Estimated by a model fitted to DFT

surrogate r2SCAN predicts that mobile interstitial Ti in the +2 charge state in ZnO (wurtzite) has a migration barrier of 1.14 eV.
ML-r2SCAN gives the interstitial Mn atom carrying total charge +2 in rhombohedral LaAlO3 a long-range migration barrier of 1.55 eV.
ML-HSE06 gives Ar on interstitial sites [0] in HfSiO4 (zircon-type) a hopping barrier for long-range diffusion of 0.18 eV.
estimated r2SCAN predicts that Cl_Si + V_Si complex with charge +1 in SiC [P63mc] (4H) has a long-range migration barrier of 5.47 eV.